Mg3NiPd intermetallic [Fmmm] was studied in ML-DFT (r2SCAN), where its plasma frequency ωp equals 5.56 eV. Within ML-DFT (r2SCAN), Cu2Au6In intermetallic [C2/m] is found to have a plasma frequency ωp of 7.31 eV. Within ML-DFT (r2SCAN), the yttrium niobium indium nitride Y6Nb3InN11 [Pmmm] is found to have a plasma frequency ωp of 2.73 eV. Within ML-DFT (r2SCAN), RbLiCu12Pt2 [P2] is found to have a plasma frequency ωp of 4.39 eV.